Surrogate-model predictions for real and hypothetical materials (not calculations)

[ML-r2SCAN] YNi2Ir (space group R3m): least unscreened plasma energy over polarisations = 2.51 eV
[ML-r2SCAN] Y2ON (space group R-3m): least unscreened plasma energy over polarisations = 5.64 eV
[ML-r2SCAN] Sr2MgRu2Ga (space group Ibam): least unscreened plasma energy over polarisations = 1.70 eV
[ML-r2SCAN] Ti2Mn2RuIrSi2 (space group P-4m2): least unscreened plasma energy over polarisations = 2.39 eV
[ML-r2SCAN] As4Au2Zn (space group R-3m): least unscreened plasma energy over polarisations = 3.26 eV
[ML-r2SCAN] SrLa3Ti (space group Amm2): least unscreened plasma energy over polarisations = 1.65 eV
[ML-r2SCAN] ZrMo2P4 (space group Immm): least unscreened plasma energy over polarisations = 2.38 eV
[ML-r2SCAN] Sr2MgIn4Al3 (space group P-4m2): least unscreened plasma energy over polarisations = 1.90 eV
[ML-r2SCAN] Zr4CBi (space group C2/c): least unscreened plasma energy over polarisations = 1.82 eV
[ML-r2SCAN] NiAu2Zn3 (space group Cmmm): least unscreened plasma energy over polarisations = 7.15 eV
[ML-r2SCAN] Sc3Al9Ni2Mo2Ru6 (space group P6_3mc): least unscreened plasma energy over polarisations = 1.80 eV
[ML-r2SCAN] Mg3Au2Zn (space group P-3m1): least unscreened plasma energy over polarisations = 7.45 eV